Output of a DFT surrogate for possibly hypothetical materials (not calculations).

Calculations on BeAl2As2Te (space group P3m1) with ML-r2SCAN+rVV10 and r2SCAN yield a max. piezo charge constant d (shear mode) of 1.63 pC/N.
Calculations on Ge3 H1 Sr5 (space group I4/mcm) with ML-r2SCAN yield a DOS at EF of 0.554 per eV per atom.
Calculations on Ca4 Dy1 Na1 O12 Y2 (space group C2/m) with ML-r2SCAN (remark: 4f moments left out) yield a magnetization M of 0.000 μB/atom.
With ML-r2SCAN, we obtain for Al2 La1 Mg1 Zn2 (space group P-3m1) a second-order elastic constant C13 of 37 GPa.
With ML-HSE06 + SOC, we obtain for an AlAs0.75P0.25/Al0.1875Ga0.8125As heterostructure (substrate: InP(001)) a predicted Eg(second layer) of 0.91 eV.
With ML-r2SCAN+rVV10 with HSE06 band edges, we obtain for rhombohedral Bi2Se3(0001)/cubic Si(100) a conduction band discontinuity ΔEc (positive if higher in the film) of -1.01 eV.
Calculations on amorphous Al59Si34Y7 oxynitride with 30% N with ML-r2SCAN+rVV10 (remark: a learned potential made the glass) yield a mean cationic coordination number ⟨CN⟩ of 4.39.
Calculations on In1 La2 O7 Sb1 (space group Imma) with ML-r2SCAN yield a polaron binding energy for holes of 207 meV.
With ML-r2SCAN, we obtain for B3 Mo1 Ni5 (space group P-62m) a color coordinate L* of 77.6.
Calculations on Ba6 Ge5 O16 (space group Cmce) with ML-HSE06 yield a predicted smallest direct band-gap energy Eg,dir of 5.13 eV.
With ML-r2SCAN+U, we obtain for Eu1 F5 Zn1 (space group C2/c) a mean atomic volume of 14.5 A^3/atom.
With ML-r2SCAN, we obtain for Li1 Nd1 O2 (space group I4_1/amd) a phonon contribution to the static permittivity of 19.0.
Calculations on FeCu2Bi3Pt2O12 (space group P1) with ML-r2SCAN yield a max. thickness-mode k² of 16.24 %.
Calculations on P-6m2 NbN(10-11) on Fm-3m TiC(100), fit 2 with ML-r2SCAN+rVV10 yield a work function of the film minus that of the substrate of -0.87 eV.
Calculations on Rh2 Sc3 Sr1 (space group Cmcm) with ML-r2SCAN yield a lowest free-carrier plasma energy of 2.10 eV.
Calculations on Y2U3ZnIr11 (space group P1) with ML-r2SCAN yield a bulk/shear modulus ratio of 2.88.